# Surrogate-model predictions for known or invented materials (not calculations)

ML-r2SCAN meta-GGA run on YAl3Co6Si5 (Cmcm) finished: absorption of a small sphere in water (400 to 700 nm) = 14 μm²/μm³
ML-r²SCAN+rVV10 run on Zr2NbSe6 (C2/m) finished: absorption of a small sphere in water (400 to 700 nm) = 17 μm²/μm³
ML-r2SCAN meta-GGA run on ScPtMnGa (I-4m2) finished: absorption of a small sphere in water (400 to 700 nm) = 16 μm²/μm³
ML-r2SCAN meta-GGA run on CaAg3Rh4N12 (Im-3) finished: absorption of a small sphere in water (400 to 700 nm) = 17 μm²/μm³
ML-r2SCAN meta-GGA run on SrCaAu2Zn2 (P-3m1) finished: absorption of a small sphere in water (400 to 700 nm) = 29 μm²/μm³
ML-r2SCAN meta-GGA run on NbRh5Ge (P4/mmm) finished: absorption of a small sphere in water (400 to 700 nm) = 7.8 μm²/μm³
ML-r2SCAN meta-GGA run on Pd13In5 (C2/m) finished: absorption of a small sphere in water (400 to 700 nm) = 20 μm²/μm³
ML-r2SCAN meta-GGA run on BaCaYNb10Mo8Pd2 (P1) finished: absorption of a small sphere in water (400 to 700 nm) = 12 μm²/μm³
ML-r2SCAN meta-GGA run on LaCoGa4 (Pmma) finished: absorption of a small sphere in water (400 to 700 nm) = 11 μm²/μm³
ML-r2SCAN meta-GGA run on Sc2NiPd3Si4 (P-4m2) finished: absorption of a small sphere in water (400 to 700 nm) = 18 μm²/μm³
ML-r2SCAN meta-GGA run on Sc2Pd3Co (R-3m) finished: absorption of a small sphere in water (400 to 700 nm) = 16 μm²/μm³
ML-r2SCAN meta-GGA run on MgZnNi4As4 (I4/mmm) finished: absorption of a small sphere in water (400 to 700 nm) = 20 μm²/μm³
ML-r2SCAN meta-GGA run on Cu2Ni9Zn (P4/mmm) finished: absorption of a small sphere in water (400 to 700 nm) = 18 μm²/μm³
ML-r2SCAN meta-GGA run on Zr10Cr5Pd3Au2 (P42/mmc) finished: absorption of a small sphere in water (400 to 700 nm) = 15 μm²/μm³
ML-r2SCAN meta-GGA run on La3SrMg8 (R3m) finished: absorption of a small sphere in water (400 to 700 nm) = 26 μm²/μm³
ML-r²SCAN+rVV10 run on Er12Sb3Te8As4S7 (Pmm2) finished: absorption of a small sphere in water (400 to 700 nm) = 10 μm²/μm³
ML-r2SCAN meta-GGA run on Pt2AgZn (R-3m) finished: absorption of a small sphere in water (400 to 700 nm) = 21 μm²/μm³
ML-r2SCAN meta-GGA run on TaOsPt2 (I4/mmm) finished: absorption of a small sphere in water (400 to 700 nm) = 8.0 μm²/μm³
ML-r2SCAN meta-GGA run on La6V2O (Fm-3m) finished: absorption of a small sphere in water (400 to 700 nm) = 18 μm²/μm³
ML-r2SCAN meta-GGA run on Ca3Pt3Sn8 (Immm) finished: absorption of a small sphere in water (400 to 700 nm) = 14 μm²/μm³
ML-r2SCAN meta-GGA run on Zr5TiGa3Bi4 (P4mm) finished: absorption of a small sphere in water (400 to 700 nm) = 12 μm²/μm³
ML-r2SCAN meta-GGA run on Mg3CuAg (Cmcm) finished: absorption of a small sphere in water (400 to 700 nm) = 10 μm²/μm³
ML-r2SCAN meta-GGA run on La4ScZn8Cu5Si6 (P-3m1) finished: absorption of a small sphere in water (400 to 700 nm) = 13 μm²/μm³
ML-r2SCAN meta-GGA run on CuSrSe2 (Amm2) finished: absorption of a small sphere in water (400 to 700 nm) = 13 μm²/μm³